crystal & space group & system & functional & remark & result \\
\hline
amorphous Y52Se48 oxide & - & - & ML-HSE & a learned potential made the glass & predicted gap with tail states 4.64 eV \\
AgBaF3 & C2/m & - & ML-r²SCAN & - & mean electron effective mass 0.63 electron masses \\
face-centered cubic Rh & - & isolated Sn solute atom & ML-r²SCAN & - & heat of solution from its element -0.70 eV \\
I4/mmm Ba2HfS4(001) on Cmce P(010) & - & - & ML-r2SCAN+rVV10 with HSE06 band edges & - & valence offset (film less substrate) -0.78 eV \\
a-In₀.₆Ta₀.₄O₁.₉/GaN interface & - & - & ML-r2SCAN with hybrid band edges & a learned potential made the glass; this method failed a lab check & electron barrier -0.13 eV \\
two-layer SrThI₆ & - & - & ML-r2SCAN+rVV10 & this method failed a lab check & work of separation 0.266 J/m² \\
monoclinic YIr₃Ge₂ & C2/m & - & ML-r²SCAN & - & plasma frequency 2.65 eV \\
triclinic Zr₃(PO₄)₄(O₂)₂ & P1̄ & - & ML-r²SCAN & - & predicted band gap 1.38 eV \\
TiSi₂ on AlGaN₂(101̄0) & - & - & ML-r²SCAN & - & interface energy 1.15 J/m² \\
monoclinic C₁₂H₁₄CuN₄O₅ & C2 & - & ML-r2SCAN+rVV10 and HSE06 & - & static dielectric constant 3.99 \\
tetragonal SrIn₅Al & P4/mmm & - & ML-r²SCAN & - & bulk modulus 42.3 GPa \\
Zr2NbZn & P-421m & - & ML-r²SCAN & - & bulk modulus 114 GPa \\
monoclinic Ni₇Co₂₂O₄₀ & Cm & - & ML-r2SCAN+U & - & shear modulus 92 GPa \\
ScSb on InAlAs₂(110) & - & - & ML-r2SCAN with HSE06 band edges & this method failed a lab check & electron barrier 0.48 eV \\
bilayer AuBr & - & - & ML-r2SCAN+rVV10 & this method failed a lab check & work of separation 0.255 J/m² \\
monoclinic KLiCdO₂ & C2/m & - & ML-r²SCAN & - & shear modulus 24.5 GPa \\